These calculated values have been blurred a little, so none is exact.

With approximate r²SCAN with HSE06 band edges, the electron barrier for a MgRh contact on silicon (111) (remark: this method failed its lab check) is about 0.27 eV.
When the complex formed by Hf-site La and a Li interstitial in monoclinic hafnia (P2₁/c) is treated with approximate hybrid DFT (HSE06), the binding energy (positive if they attract) (La_Hf(0) + Li_i(+1) → La_Hf–Li_i(+1)) is about 0.43 eV.
The approximate DFT (r2SCAN) value of the upper bound on the migration barrier (in all three dimensions) for Ge diffusing interstitially in rutile titania (P4₂/mnm, q=+4) (remark: The test that the top is a first-order saddle didn't settle) is about 1.19 eV.
For N migration by the vacancy mechanism in SiC (P63mc, 4H, on C's site, paired with a vacancy of C, charge -1), the approximate hybrid DFT (HSE06) migration barrier (within the (0 0 1) plane) is about 3.8 eV.
At the approximate DFT (r2SCAN) level, the binding energy (positive if they attract) (Ga_Sb(-2) + Te_Sb(+1) → Ga_Sb–Te_Sb(-1)) for the complex formed by a Ga-on-Sb antisite defect and Sb-site Te in cubic gallium antimonide is about 0.31 eV.
Property: metastable transition level below conduction band (+5/+4); system: S on O's site next to a vacancy of O in monoclinic HfO2 (P21/c) (remark: a level of S_O–v_O may be missing); approximate hybrid DFT (HSE06) value: about 5.31 eV.
Q: What is the approximate hybrid DFT (HSE06) binding energy (positive if they attract) (between neutral defects) for the complex formed by Ga-site Si and a F interstitial in IGZO (InGaZnO₄) (P2/m, ordered alloy) (remark: Si_Ga–F_i(0) can rearrange into a lower defect; Si_Ga–F_i can rearrange into a lower defect; F_i can rearrange into a lower defect)? A: about 2.22 eV.
If you need the migration barrier (within the (0 0 1) plane) for In diffusing interstitially in wurtzite gallium(III) nitride (P6₃mc, q=+3) (remark: In r2SCAN a form with the displaced host atom further from the guest, or the host further rearranged, lies up to 0.3 eV below the lowest compact form), approximate hybrid DFT (HSE06) gives 0.47 eV.
For the electron barrier of a tetragonal Ti₃Ge (101)/hexagonal potassium phosphide (10-10) Schottky contact (remark: this method failed a lab check: a barrier's change between two metals on one substrate), approximate r²SCAN+rVV10 with HSE06 band edges yields about 0.26 eV.
